| Compound | Space group | Case | Theory | Remark | Result |
|---|---|---|---|---|---|
| Sb | R-3m | dilute Ca solute | ML-r²SCAN+rVV10 | - | heat of solution from its element -1.09 eV |
| C5H10N2O2 | P2_1/c, no. 14 | - | ML-r²SCAN+rVV10 | - | hole mass 7.4 m_e |
| Y(0001) on GaPO4(01−12) (berlinite structure) | - | - | ML-r²SCAN+rVV10 with HSE06 band edges | - | electron barrier 1.74 eV |
| monolayer ZrS2/Ir(111) interface | - | - | ML-r²SCAN+rVV10 with HSE06 band edges | this method failed a lab check | electron barrier 0.67 eV |
| La2Ge2In | P4/mbm, no. 127 | (100) face | ML-r2SCAN | - | work function 3.51 eV |
| Y10H17Br5ORuS2 | P-1, no. 2 | - | ML-r²SCAN+rVV10 | - | hole mass 3.7 m_e |
| TlRbPtS2 | Imm2, no. 44 | - | ML-r²SCAN+rVV10 | - | predicted band gap 0.92 eV |
| 78.6Y2O3·21.4TeO2 glass | - | - | ML-r²SCAN with HSE06's shift | a learned potential made the glass; this method failed a lab check | predicted Tauc gap 4.23 eV |
| Li3PS4 | Pmn2_1, no. 31 | lithium diffusion via vacancies, ion charge: 1, path: the easiest | ML-HSE06 on a learned potential's paths | - | migration barrier 0.43 eV |
| CsNbO3 | P4mm, no. 99 | (100) face | ML-r2SCAN | - | surface energy 0.59 J/m² |
| La3YTe6 | R-3, no. 148 | - | ML-DD-RSH-CAM with spin-orbit coupling | - | predicted band gap 2.40 eV |
| IrFeSn2 | P-3m1, no. 164 | - | ML-r2SCAN | - | formation energy -0.11 eV per atom |
| a-HfO2 with a crystalline W3ZrC4 overlayer | - | - | ML-r2SCAN | a learned potential made the glass; this method failed a lab check | effective work function 4.05 eV |
| amorphous Te80Al20 oxide | - | - | ML-r2SCAN | a learned potential made the glass | static dielectric constant 17.3 |
| GdV3 | R-3m | - | ML-r2SCAN | - | plasma frequency 2.50 eV |
| BeGa | P6/mmm, no. 191 | - | ML-r²SCAN+rVV10 | - | formation energy 0.14 eV per atom |
| hexagonal VB2(10-11) on top of trigonal MgBr2(0001) | - | - | ML-r²SCAN+rVV10 with HSE06 band edges | this method failed a lab check | electron barrier 1.66 eV |
| Sr5ZnBi2 | Pnma, no. 62 | - | ML-r²SCAN+rVV10 | - | formation energy -0.76 eV per atom |
| Ba5Au5Zn2 | C2/m, no. 12 | - | ML-r2SCAN | - | predicted band gap 0.00 eV |
| Ag3Sb/Si(100) Schottky contact, with interfacial As | - | - | ML-r²SCAN with HSE06 band edges | this method failed a lab check | electron barrier 0.42 eV |
| amorphous Al60Si24Y16 oxide | - | - | ML-r2SCAN | a learned potential made the glass | predicted gap with tail states 4.41 eV |
| TiIr on Si(111) | - | - | ML-r2SCAN | - | interface energy 0.19 J/m² |
| Ca3Sb4Ag | Imm2, no. 44 | - | ML-r2SCAN | - | shear modulus 19.1 GPa |
| KIrS2 | R-3m, no. 166 | (0001) face | ML-r²SCAN+rVV10 | - | ionization potential 1.38 eV |
| BiAl3Te6 | C2 | Si on Bi's site | ML-HSE06 | further charges may be stable | transition level above valence band (0/-1) 0.85 eV |
| CuAu2F12 | C2/c, no. 15 | - | ML-r2SCAN | - | hole mass 17.8 m_e |
| Cs2PbMgTe4 | I-42m, no. 121 | F_Te defect, in the growth that favours it most | ML-r²SCAN+rVV10 with HSE06 band edges | further charges may be stable | formation energy with Fermi level in mid gap 1.70 eV |
| Gd3ZnAlS7 | P-1 | - | ML-r²SCAN and HSE06 | - | static dielectric constant 15.6 |
| BS | R-3m, no. 166 | N_S defect | ML-DD-RSH-CAM | further charges may be stable | transition level above valence band (0/-1) 1.00 eV |
| P63/mmc Be(0001) on Pnma ScAlO3(110) | - | - | ML-r²SCAN+rVV10 with HSE06 band edges | this method failed a lab check | electron barrier 2.36 eV |
| MgHSb | F-43m | (211) surface | ML-r2SCAN | - | surface energy 0.46 J/m² |
| Ba3Cr2Ag9Ge6Rh8 | P-62m, no. 189 | - | ML-r2SCAN | - | plasma frequency 2.45 eV |